Calculated results with some random noise added

When a complex of Mg replacing a Hf atom and substitutional Nb on the Hf sublattice in baddeleyite-type HfO2 is calculated with approximate HSE06, the pair binding energy for a Fermi level at the conduction band's bottom is -0.53 eV.
When one Ge atom in place of a host Zr atom in the first coordination shell of N occupying one O site in baddeleyite (ZrO2) is calculated with approximate HSE06, the transition level above valence band (+1/-1) is 2.65 eV.
When a nearest-neighbor pair of Zr in place of one Al atom and a Ti atom occupying an Al site in alpha-Al2O3 is calculated with approximate HSE06, the fixed-charge binding energy (q = +1) is 0.28 eV.
We ran approximate HSE06 on the As_Si-V_C pair in 4H-SiC and found that its binding energy (positive if they attract) (Fermi level at the valence band's top) is -0.33 eV.